Values estimated by a neural network (not first-principles results).

Compound; Symmetry; Theory; Formation energy [eV per atom]
Hg₂O₆S₃Sn₄; #6; ML-hybrid DFT (HSE06); -0.95